A fitted model's guesses for known or invented materials:

Formula, Space group, Theory, ε(0)
CaMnWO₆, "P-31c, no. 163", ML-r2SCAN+U and HSE06, 16.8
Ca₄P₂Te, "Fd-3m, no. 227", ML-r2SCAN and r2SCAN+rVV10, 8.7